orthorhombic BaLaAl2Sn3Pd6 (No. 71) / ML-r²SCAN / lowest plasma frequency 2.8 eV
hexagonal VMnB4 (No. 191) / ML-r²SCAN / lowest plasma frequency 4.1 eV